Machine-learning estimates, not calculations

We ran ML-predicted HSE06 on a sodium interstitial beside interstitial hydrogen in cubic diamond (C) and found that its binding energy of the complex formed via H_i(-1) + Na_i(+1) → H_i–Na_i(0) is 2.14 eV.